compound & space group & functional & estimated hydrostatic deformation potential of the lowest direct gap (dE/d ln V) [eV] \\
\hline
Ti3NiO8 & P2 & ML-r2SCAN+U & -3.18 \\
monoclinic anhydrous calcium sulfate & P2, #3 & ML-r²SCAN & -5.07 \\
orthorhombic RbSbCo₂O₆ & Pmn2₁, #31 & ML-r²SCAN & -0.41 \\
Cd2HgGeSe3S & Cm & ML-r²SCAN & -1.71 \\
triclinic InLa₃O₆ & P1̄, #2 & ML-r²SCAN & -3.47 \\
orthorhombic MnMoTeO₆ & P2₁2₁2, #18 & ML-r2SCAN+U+rVV10 & 3.64 \\
monoclinic SiH₇CuN₉ & C2/c, #15 & ML-r2SCAN+rVV10 & 0.66 \\
rhombohedral Bi₂NiSbO₆ & R3, #146 & ML-r2SCAN+U & 0.46 \\
triclinic Ba₂Al₇O₁₈ & P1̄, #2 & ML-r2SCAN+U & -0.23 \\
triclinic Sr₈Zr₇VO₂₄ & P1̄, #2 & ML-r²SCAN & 0.90 \\
tetragonal SrAgCSeF₅ & P4₂/nnm, #134 & ML-r²SCAN & 1.07 \\
monoclinic Y₂ZnPtO₆ & P2₁/c, #14 & ML-r²SCAN & -3.04 \\